# Properties predicted by machine learning for known or invented materials (not first-principles results)

- cubic double perovskite strontium magnesium molybdate, Cl interstitial defect: an ML model of the study of a defect (r2SCAN, against HSE06's band edges) (remark: further charges may be stable) defect formation energy at mid-gap under the most favorable growth conditions 5.51 eV
- SrZrO3/KTaO3 on GdScO3(001): an ML model of a dielectric-dependent hybrid + spin-orbit coupling (remark: this method failed a lab check) electron barrier from SrZrO$_{3}$ into KTaO$_{3}$ -1.86 eV